Machine-learning estimates

Calculations on amorphous Si-Zn-Ca-O-N (cation ratio Si:Zn:Ca = 62:24:14, N/(N+O) = 0.43) with ML-r2SCAN (remark: a learned potential made the glass) yield a static relative permittivity of 9.2.
With ML-r2SCAN, we obtain for amorphous Zr–S (29 at.% Zr and 71 at.% S) (remark: a learned potential made the glass) a static relative permittivity of 17.1.